{"formula": "amorphous Zn0.57Hf0.43O1.43", "xc": "ML-r²SCAN with HSE06's shift", "remark": "a learned potential made the glass; this method failed a lab check", "predicted optical band gap (Tauc) [eV]": 4.01}